Predictions of a model fitted to DFT for possibly hypothetical materials:

Calculations on LaCdGaTiO6 (Pc) with ML-r2SCAN meta-GGA yield an average linear thermal expansion coefficient at 300 K of 9 10⁻⁶/K.
With ML-r2SCAN, quasi-harmonic to first order, we obtain for AlGaCo4Mo4Rh2 (P4mm) a mean linear thermal expansion coefficient at 300 K from r2SCAN of 8 10⁻⁶/K.
Calculations on La2CsTe (Cmcm) with ML-r2SCAN+rVV10, quasi-harmonic to first order yield a mean linear thermal expansion coefficient at 300 K from r2SCAN of 17 10⁻⁶/K.
Calculations on Ge2Ir4O3 (P-1) with ML-r2SCAN+U yield an average linear thermal expansion coefficient at 300 K of 6 10⁻⁶/K.
Calculations on B2O3 (I4_1/a) with ML-r2SCAN, quasi-harmonic to first order yield a mean linear thermal expansion coefficient at 300 K from r2SCAN of 5 10⁻⁶/K.
With ML-r2SCAN, quasi-harmonic to first order, we obtain for LiIr4Zn8 (I4/mmm) a mean linear thermal expansion coefficient at 300 K from r2SCAN of 12 10⁻⁶/K.
Calculations on Nb2Si (I4/mcm) with ML-r2SCAN+rVV10, quasi-harmonic to first order yield a mean linear thermal expansion coefficient at 300 K from r2SCAN of 6 10⁻⁶/K.
Calculations on Sr5Ta4O15 (P-3m1) with ML-r2SCAN meta-GGA yield an average linear thermal expansion coefficient at 300 K of 11 10⁻⁶/K.
With ML-r2SCAN+rVV10, quasi-harmonic to first order, we obtain for Na2SrBr4 (Fd-3m) a mean linear thermal expansion coefficient at 300 K from r2SCAN of 26 10⁻⁶/K.
Calculations on Y2Te3 (Fddd) with ML-r2SCAN meta-GGA yield an average linear thermal expansion coefficient at 300 K of 12 10⁻⁶/K.
With ML-r2SCAN meta-GGA, we obtain for La3RuAg (Cmcm) an average linear thermal expansion coefficient at 300 K of 12 10⁻⁶/K.
With ML-r2SCAN meta-GGA, we obtain for Sc3Al4Ru11C10 (R-3m) an average linear thermal expansion coefficient at 300 K of 6 10⁻⁶/K.
With ML-r2SCAN, quasi-harmonic to first order, we obtain for V2AuMo (Fm-3m) a mean linear thermal expansion coefficient at 300 K from r2SCAN of 9 10⁻⁶/K.
With ML-r2SCAN, quasi-harmonic to first order, we obtain for Y2Ni3 (Cmce) a mean linear thermal expansion coefficient at 300 K from r2SCAN of 12 10⁻⁶/K.
Calculations on ZnSiO3 (C2/c) with ML-r2SCAN meta-GGA yield an average linear thermal expansion coefficient at 300 K of 11 10⁻⁶/K.
With ML-r2SCAN meta-GGA, we obtain for VSi (Cmcm) an average linear thermal expansion coefficient at 300 K of 8 10⁻⁶/K.
With ML-r2SCAN meta-GGA, we obtain for Cu3ScS4 (I-42m) an average linear thermal expansion coefficient at 300 K of 8 10⁻⁶/K.
Calculations on Ti7Si16TeO48 (P2) with ML-r2SCAN meta-GGA yield an average linear thermal expansion coefficient at 300 K of 4 10⁻⁶/K.
Calculations on Al4Ga2Ge3Sb6 (R-3m) with ML-r2SCAN+rVV10 yield an average linear thermal expansion coefficient at 300 K of 5 10⁻⁶/K.
With ML-r2SCAN, quasi-harmonic to first order, we obtain for Hf2TiSi2 (P4/mbm) a mean linear thermal expansion coefficient at 300 K from r2SCAN of 7 10⁻⁶/K.
Calculations on Ca8U3GaC7 (P-43m) with ML-r2SCAN, quasi-harmonic to first order yield a mean linear thermal expansion coefficient at 300 K from r2SCAN of 10 10⁻⁶/K.
Calculations on Y2GeO5 (C2/c) with ML-r2SCAN, quasi-harmonic to first order yield a mean linear thermal expansion coefficient at 300 K from r2SCAN of 6 10⁻⁶/K.
Calculations on Mn16Fe24Ir3Au21 (Immm) with ML-r2SCAN, quasi-harmonic to first order yield a mean linear thermal expansion coefficient at 300 K from r2SCAN of 13 10⁻⁶/K.
Calculations on Zr3AlN (Cmcm) with ML-r2SCAN meta-GGA yield an average linear thermal expansion coefficient at 300 K of 7 10⁻⁶/K.
With ML-r2SCAN, quasi-harmonic to first order, we obtain for NiSr2B4 (Pnna) a mean linear thermal expansion coefficient at 300 K from r2SCAN of 9 10⁻⁶/K.
Calculations on Zr9Pt5C5 (P4/nmm) with ML-r2SCAN, quasi-harmonic to first order yield a mean linear thermal expansion coefficient at 300 K from r2SCAN of 8 10⁻⁶/K.
With ML-r2SCAN, quasi-harmonic to first order, we obtain for Ac3Ga3As4 (I-43d) a mean linear thermal expansion coefficient at 300 K from r2SCAN of 14 10⁻⁶/K.
With ML-r2SCAN, quasi-harmonic to first order, we obtain for Ba6Y2Al4O15 (C2) a mean linear thermal expansion coefficient at 300 K from r2SCAN of 10 10⁻⁶/K.
Calculations on Sr2MoO5 (Pna2_1) with ML-r2SCAN meta-GGA yield an average linear thermal expansion coefficient at 300 K of 13 10⁻⁶/K.
With ML-r2SCAN meta-GGA, we obtain for LaAlOSe2 (Pnma) an average linear thermal expansion coefficient at 300 K of 11 10⁻⁶/K.
With ML-r2SCAN, quasi-harmonic to first order, we obtain for AuAlSiO4 (R3c) a mean linear thermal expansion coefficient at 300 K from r2SCAN of 3 10⁻⁶/K.
Calculations on Ti2InC (P63/mmc) with ML-r2SCAN, quasi-harmonic to first order yield a mean linear thermal expansion coefficient at 300 K from r2SCAN of 8 10⁻⁶/K.